# Output of a DFT surrogate (not calculations)

glassy Ga–Ge–Te–Se (22 at.% Ga, 26 at.% Ge, 32 at.% Te and 20 at.% Se) by ML-r2SCAN+rVV10 (remark: a learned potential made the glass) → density 5.2 g/cm³
glassy Hf-Si-O-N (cation ratio Hf:Si = 88:12, N/(N+O) = 0.16) by ML-r2SCAN+rVV10 (remark: a learned potential made the glass) → density 8.9 g/cm³
glassy GeTaInOx (Ge:Ta:In = 74:22:4) by ML-r2SCAN+rVV10 (remark: a learned potential made the glass) → density 4.8 g/cm³
glassy Si-K-O-N (cation ratio Si:K = 91:9, N/(N+O) = 0.5) by ML-r2SCAN+rVV10 (remark: a learned potential made the glass) → density 2.7 g/cm³
glassy Si-La-Zr-O-N (cation ratio Si:La:Zr = 52:29:19, N/(N+O) = 0.42) by ML-r2SCAN+rVV10 (remark: a learned potential made the glass) → density 4.6 g/cm³
glassy BiTeAlWOx (Bi:Te:Al:W = 52:21:17:10) by ML-r2SCAN+rVV10 (remark: a learned potential made the glass) → density 7.0 g/cm³
glassy Zr–Co–N (16 at.% Zr, 9 at.% Co and 75 at.% N) by ML-r2SCAN (remark: a learned potential made the glass) → density 4.8 g/cm³
glassy SiYZnOx (Si:Y:Zn = 65:33:2) by ML-r2SCAN+rVV10 (remark: a learned potential made the glass) → density 3.4 g/cm³
glassy Ge–Sb–Se (29 at.% Ge, 18 at.% Sb and 53 at.% Se) by ML-r2SCAN+rVV10 (remark: a learned potential made the glass) → density 4.9 g/cm³
glassy TeBiTiYOx (Te:Bi:Ti:Y = 32:27:21:20) by ML-r2SCAN+rVV10 (remark: a learned potential made the glass) → density 6.1 g/cm³
amorphous Zr47Hf35Nb18 oxide by ML-r2SCAN+rVV10 (remark: a learned potential made the glass) → density 6.7 g/cm³
melt-quenched amorphous Co–Hf–Fe–W (50 at.% Co, 38 at.% Hf, 8 at.% Fe and 4 at.% W) by ML-r2SCAN (remark: a learned potential made the glass) → density 12.3 g/cm³
glassy Y-Al-Hf-O-N (cation ratio Y:Al:Hf = 45:38:17, N/(N+O) = 0.24) by ML-r2SCAN+rVV10 (remark: a learned potential made the glass) → density 5.4 g/cm³
glassy C–Te–Se (31 at.% C, 8 at.% Te and 61 at.% Se) by ML-r2SCAN+rVV10 (remark: a learned potential made the glass) → density 3.9 g/cm³
melt-quenched amorphous Fe–Zr–B (70 at.% Fe, 18 at.% Zr and 12 at.% B) by ML-r2SCAN (remark: a learned potential made the glass) → density 7.2 g/cm³
melt-quenched amorphous Fe–Ag–Co–B (71 at.% Fe, 11 at.% Ag, 10 at.% Co and 8 at.% B) by ML-r2SCAN (remark: a learned potential made the glass) → density 7.9 g/cm³
glassy Si-Al-Te-Zr-O-N (cation ratio Si:Al:Te:Zr = 42:26:17:15, N/(N+O) = 0.44) by ML-r2SCAN+rVV10 (remark: a learned potential made the glass) → density 3.9 g/cm³
glassy Ge–Te–S (27 at.% Ge, 16 at.% Te and 57 at.% S) by ML-r2SCAN+rVV10 (remark: a learned potential made the glass) → density 3.2 g/cm³
glassy Si-Hf-O-N (cation ratio Si:Hf = 95:5, N/(N+O) = 0.85) by ML-r2SCAN+rVV10 (remark: a learned potential made the glass) → density 3.4 g/cm³
glassy GePbLaTiOx (Ge:Pb:La:Ti = 58:21:12:9) by ML-r2SCAN+rVV10 (remark: a learned potential made the glass) → density 5.4 g/cm³
amorphous Fe78Ga8B14 by ML-r2SCAN (remark: a learned potential made the glass) → density 7.5 g/cm³
glassy tin silicon titanium tellurium oxide (Si/(Sn+Si+Ti+Te) = 0.28, Ti/(Sn+Si+Ti+Te) = 0.22, Te/(Sn+Si+Ti+Te) = 0.08) by ML-r2SCAN+rVV10 (remark: a learned potential made the glass) → density 4.6 g/cm³
amorphous Ta64La18Hf18 by ML-r2SCAN (remark: a learned potential made the glass) → density 13.0 g/cm³
glassy PbBiTeOx (Pb:Bi:Te = 59:27:14) by ML-r2SCAN+rVV10 (remark: a learned potential made the glass) → density 7.9 g/cm³